Estimated by a model fitted to DFT

{"formula": "InGaZnO4", "sg": "P2/m", "case": "Nb(i)(+5), ordered crystalline", "xc": "surrogate HSE06", "rate-limiting migration barrier [eV]": 1.66}
{"formula": "GaSb", "sg": "F-43m", "case": "migration of interstitial C, zinc-blende, charge -2", "xc": "ML-estimated HSE06", "energy barrier for diffusion (excluding formation) [eV]": 1.01}
{"formula": "zinc-blende AlAs", "case": "interstitial Zr, q = 0", "xc": "estimated r2SCAN", "activation energy for migration [eV]": 1.82}
{"formula": "Au", "case": "Br_Au–V_Au complex, fcc", "xc": "ML-predicted r2SCAN", "energy barrier for diffusion (excluding formation) [eV]": 0.35}
{"formula": "bixbyite Sc2O3", "case": "mobile interstitial Fe with charge +3", "xc": "surrogate r2SCAN", "long-range migration barrier [eV]": 1.66}
{"formula": "InP", "case": "interstitial Pt in the 0 charge state, zinc-blende", "xc": "ML-estimated HSE06", "hopping barrier for long-range diffusion [eV]": 0.73}
{"formula": "fluorite CaF2", "case": "diffusing Cr interstitials in the +1 charge state", "xc": "surrogate HSE06", "hopping barrier for long-range diffusion [eV]": 1.88}
{"formula": "BeO", "sg": "P63mc", "case": "Zr on interstitial sites, q = +4, wurtzite", "xc": "surrogate HSE06", "migration energy [eV]": 2.78}